Estimates for ideal, clean interfaces

Pm-3m NbIr3(100) on I-42m Cu2HgGeS4(110) by ML-estimated r²SCAN+rVV10 (remark: this method failed a lab check: work of separation) => work of separation 2.88 J/m²
I4/mcm Hf2Si(211) on P4/mmm FePt(001) by ML-estimated r²SCAN+rVV10 => work of separation 4.91 J/m²
NdS(100) on Ni3S2(10-11) by ML-estimated r²SCAN+rVV10 => work of separation 1.91 J/m²
tetragonal MoO2(100) on Sr2Si(001) by ML-estimated r²SCAN+rVV10 (remark: this method failed a lab check: work of separation) => work of separation 2.02 J/m²
CaIr2P2(10-10) on Ca3BiN(100) by ML-estimated r²SCAN+rVV10 => work of separation 1.58 J/m²
Cu3Sn(001) on Ti2GaC(0001) by ML-estimated r²SCAN+rVV10 => work of separation 3.56 J/m²
PdCoO2(01-15) on Mo2C(111) by ML-estimated r²SCAN+rVV10 => work of separation 3.98 J/m²
FePt(100) on Ta2B(211) by ML-estimated r²SCAN+rVV10 => work of separation 5 J/m²
Co2FeAl(110) on MgPd(110) by ML-estimated r²SCAN+rVV10 => work of separation 3.25 J/m²
Pt2Si(101) on CaSb2O6(10-11) by ML-estimated r²SCAN+rVV10 (remark: this method failed a lab check: work of separation) => work of separation 1.22 J/m²
Zn(0001) on SrMoO3(110) (cubic perovskite structure) by ML-estimated r²SCAN+rVV10 (remark: this method has passed no lab check, and failed one on pairs that react) => work of separation 0.87 J/m²
PtO2(110) on Ga2Se3(010) by ML-estimated r²SCAN+rVV10 => work of separation 1.29 J/m²
NiSi2(111) on CaMoO4(112) by ML-estimated r²SCAN+rVV10 (remark: this method failed a lab check: work of separation) => work of separation 0.84 J/m²
ThNi2(10-10) on Fe3Al2Si4(001) by ML-estimated r²SCAN+rVV10 => work of separation 4.4 J/m²
Sr2GeSe4(010) on CuAlS2(110) by ML-estimated r²SCAN+rVV10 => work of separation 0.78 J/m²
Rh(100) on CuS2(100) by ML-estimated r²SCAN+rVV10 => work of separation 2.85 J/m²
Pm-3m SrMg(110) on Fd-3m Ti2C(100) by ML-estimated r²SCAN+rVV10 => work of separation 1.81 J/m²
Pd4Se(001) on RuSi(100) by ML-estimated r²SCAN+rVV10 (remark: this method failed a lab check: work of separation) => work of separation 3.65 J/m²
δ-NbN(100) on hexagonal C(0001) by ML-estimated r²SCAN+rVV10 => work of separation 0.6 J/m²
TaSb2(001) on KAgO(110) by ML-estimated r²SCAN+rVV10 (remark: this method failed a lab check: work of separation) => work of separation 2.53 J/m²
Pt2Ge3(001) on GaAs(110) by ML-estimated r²SCAN+rVV10 (remark: this method failed a lab check: work of separation) => work of separation 1.3 J/m²
Au(110) on SrF2(110) by ML-estimated r²SCAN+rVV10 (remark: this method failed a lab check: work of separation) => work of separation 0.65 J/m²
BaS(100) on SrS2(001) by ML-estimated r²SCAN+rVV10 => work of separation 0.4 J/m²
CrB4(100) on Ru(10-10) by ML-estimated r²SCAN+rVV10 => work of separation 5.47 J/m²
Na(110) on SrMoO4(001) (scheelite structure) by ML-estimated r²SCAN+rVV10 (remark: this method failed a lab check: a work of adhesion's change between two substrates) => work of separation 0.51 J/m²
Os(0001)/Fe2P-type Pd2Si(10−11) interface by ML-estimated r²SCAN+rVV10 (remark: this method has passed no lab check, and failed one on pairs that react) => work of separation 3.6 J/m²
AlTi4N3(0001) on RbPrSe2(0001) by ML-estimated r²SCAN+rVV10 (remark: this method failed a lab check: work of separation) => work of separation 0.55 J/m²
NbC(100) on Te2SO7(010) by ML-estimated r²SCAN+rVV10 (remark: this method failed a lab check: work of separation) => work of separation 0.64 J/m²
Cmcm V2B3(010) on I-4 ZnGa2Te4(100) by ML-estimated r²SCAN+rVV10 (remark: this method failed a lab check: work of separation) => work of separation 1.91 J/m²
Sr(10-10) on WN(0001) by ML-estimated r²SCAN+rVV10 => work of separation 4.13 J/m²
WSi2(110) on ZnCl2(110) by ML-estimated r²SCAN+rVV10 (remark: this method failed a lab check: work of separation) => work of separation 0.97 J/m²
Im-3m V(100) on F-43m TiPtGe(110) by ML-estimated r²SCAN+rVV10 (remark: this method failed a lab check: work of separation) => work of separation 3.55 J/m²